Estimated by a model fitted to DFT

{"formula": "orthorhombic FeB(110)/face-centered cubic Pt(100) interface", "xc": "surrogate r2SCAN+rVV10", "work per unit area to separate the interface into two free surfaces [J/m2]": 4.44}
{"formula": "Mg(0001)/Nb2O5(110) interface", "xc": "surrogate r2SCAN+rVV10", "remark": "this method failed a lab check: a work of adhesion's change between two substrates", "reversible work per unit area to separate the interface into two free surfaces [J/m2]": 1.48}
{"formula": "cubic NaCl(100)/cubic K2O(111) interface", "xc": "surrogate r2SCAN+rVV10", "work per unit area to separate the interface into two free surfaces [J/m2]": 0.26}
{"formula": "Fdd2 Ba3P4(110) on Fm-3m Li2O(111)", "xc": "surrogate r2SCAN+rVV10", "work per unit area to separate the interface into two free surfaces [J/m2]": 0.32}